Formula & Symmetry & Method & Predicted band gap [eV] \\
\hline
BaSnS$_3$ & Pnma, #62 & ML-HSE06 with spin-orbit coupling & 1.61 \\